Predictions of a model fitted to DFT for known or invented materials:

crystal	space group	method	estimated VBM–CBM gap [eV]
InSn2Bi	R3m	ML-HSE06	0.00